Machine-learning estimates, not calculations

Compound	Functional	Remark	Work of separation W$_{sep}$ [J m⁻²]
Fm-3m Li3Sb(111) on R3m InSe(0001)	estimated r2SCAN+rVV10	-	0.4
Ba$_2$ZrS$_4$(001) covered by Li(110)	estimated r2SCAN+rVV10	this method failed a lab check: work of separation	0.9
La$_3$TaO$_7$(001) covered by NbIr$_3$(110)	estimated r2SCAN+rVV10	this method failed a lab check: work of separation	2.6
Co(0001) deposited on rock salt-structured ScN(001)	estimated r2SCAN+rVV10	this method failed its lab check	1.9
ScNi$_2$(111) covered by LaGa$_2$(0001)	estimated r2SCAN+rVV10	-	3.4
ScB$_2$(0001) covered by Ti$_8$C$_5$(0001)	estimated r2SCAN+rVV10	-	8.4
Ti$_5$Si$_3$(10$\bar{1}$0) covered by Th(111)	estimated r2SCAN+rVV10	-	2.9
Co(0001) on N-ended TaN(10−12) (tungsten carbide structure)	estimated r2SCAN+rVV10	this method has passed no lab check, and failed one on pairs that react	2.8